Estimates, from a fitted model

Columns: ML-estimated enthalpy of formation from the elements [eV/at.]; ML-estimated volume per atom [Å³/atom]; ML-estimated thermal conductivity [W/(cm K)]; ML-estimated Debye temperature [K]
molybdenum monocarbide (MoC) is -0.19 10.25 1.30 760
Na0.75Li0.25Br is -1.86 25.5 0.0144 220
Tl2Zr3 is -0.33 22.5 0.0470 230
NdSb2 is -0.94 28.3 0.082 220
HfMn2Au4 is -0.35 16.90 0.146 200
Rb2ZrBr6 is -1.91 34.1 0.0058 140
Ni0.64Au0.36 is 0.02 13.10 0.60 280
Ag2P2Se7Sn is -0.24 24.7 0.0051 160
dichlorine tetroxide (Cl2O4) (P21/c) is 0.02 17.31 0.0298 190
H2WSe4 is -0.19 21.9 0.0216 150
DyH is -0.60 16.44 0.205 290
Pr2B5F21 is -3.49 12.90 0.0235 310
In2Pd is -0.48 20.9 0.95 220
N0.97O0.03Te0.93 is 0.60 20.4 0.0315 180
Ge0.89Al0.11 is -0.02 21.8 0.139 330
Zr3O5 is -3.52 12.34 0.057 530
Rh3Pt2 is -0.02 14.29 1.05 380
Pt12P5 is -0.42 14.98 0.123 200
V2HfSe7 is -0.89 22.1 0.0137 190
gold monosulfide (AuS) is -0.04 21.0 0.0408 140
Pt5Y is -0.58 17.64 0.290 280
K2.7Ti0.3YP6 is -0.75 25.1 0.0156 300
AlS is -1.22 20.9 0.116 320
FeMnO3 is -1.87 10.22 0.065 530
rhodium pernitride (RhN2) is 0.20 8.89 0.77 690
Na7AsS6 is -1.09 22.7 0.0115 280
Mo2Ga5 is -0.18 15.63 0.0364 410
Ba2Sr3Cu2S3O16 is -2.39 13.98 0.0194 350
europium oxyfluoride (EuOF) is -3.81 13.79 0.0462 360
YOs is -0.22 20.0 0.478 260
Ag2S10SeSrTa2 is -0.81 22.4 0.0090 220
VCo2Pt is -0.24 12.36 0.260 430